Machine-learning estimates for materials that may not exist (not first-principles results).

| crystal | symmetry | system | functional | ionization energy [eV] |
|---|---|---|---|---|
| CaCd₃O₄ (131) surface | Cmmm, orthorhombic | from the bulk band edges | ML-HSE06 | 5.32 |
| Ba₂GaInS₅ (110) surface | Cmc2₁, orthorhombic | from the bulk band edges | ML-HSE06 | 6.06 |
| NpO₅Tl₄ (100) surface | I4/m, tetragonal | from the bulk band edges | ML-HSE06 | 5.02 |
| RbSbClF3 | P-1 | (1-12) surface, from the bulk band edges | ML-r2SCAN | 6.69 |